Within ML-DFT-r2SCAN, CdIrF6 [P-1] is found to have a bulk modulus K of 28.3 GPa.
Within ML-DFT-HSE06, LaCrO4Cl [C2/m] is found to have a predicted band gap Eg of 2.85 eV.
monolayer MoSSe (Se side down) on Pb(110) was studied in ML-r2SCAN+rVV10 with HSE06 band edges (remark: this method failed a lab check), where its electron Schottky barrier equals 0.55 eV.
Within ML-r2SCAN with HSE06's shift, a-Al–Bi–O (33.6 at.% Al, 6.4 at.% Bi and 60 at.% O) (remark: a learned potential made the glass; this method failed a lab check) is found to have a predicted optical band gap (Tauc) of 4.42 eV.
the interface of GaAsP (6.25% P) with Al0.3125Ga0.6875As0.75Sb0.25 grown on GaAs(001) was studied in ML-HSE06+SOC (remark: this method failed a lab check), where its valence band offset of GaAs0.9375P0.0625 with respect to Al0.3125Ga0.6875As0.75Sb0.25 equals -0.26 eV.
Within ML-r2SCAN with hybrid band edges, a-Ta0.6Ge0.4O1.67N0.42 in contact with monolayer MoS2 (remark: a learned potential made the glass; this method failed a lab check) is found to have a conduction band offset of Ta0.6Ge0.4O1.67N0.42 with respect to MoS2 of 1.00 eV.
A (102)-oriented surface of Ca2La2Ir [P4/mmm] was studied in ML-RPBE, where its oxygen adsorption energy calculated with the RPBE functional equals -2.81 eV.
Substitutional fluorine on the oxygen site in In3Ga5O12 [Cm] (in the growth limit that most favours this defect) was studied in ML-r2SCAN with HSE06 band edges (remark: further charges may be stable), where its defect formation energy E^f for a mid-gap Fermi level equals -1.35 eV.
Ba and Zr on each other's sites in Ba3ZrO5 [P4/nmm] (charge: 0) was studied in ML-DFT-r2SCAN, where its antisite pair formation energy (nearby sites) equals 3.45 eV.
Cd2Al4Cr3Te12 [P4/mmm] was studied in ML-r2SCAN+rVV10, where its shear modulus μ equals 16.8 GPa.
Cmcm CaAg(010) on F-43m TbNiSb(110) was studied in ML-r2SCAN+rVV10 with HSE06 band edges (remark: this method failed a lab check; 4f levels left out), where its electron Schottky barrier equals 0.24 eV.
Within ML-DFT-r2SCAN, the Hf5Ga3/InGaAs2(001) contact is found to have an interface energy E_int of -0.11 J m-2.
NaBr [Fm-3m] was studied in ML-DFT-r2SCAN, where its ε(0) equals 5.93.
Within ML-GW (G0W0@HSE06), HfGeTe4 [Cmc21] is found to have a predicted band gap Eg of 0.90 eV.
La3Ga2AlO9 [C2] was studied in ML-DFT-r2SCAN, where its bulk modulus K equals 173 GPa.
Within ML-DFT-r2SCAN, a (010)-oriented surface of LuWO4 [C2/c] is found to have a *NH3 adsorption energy ΔE from r2SCAN of -1.12 eV.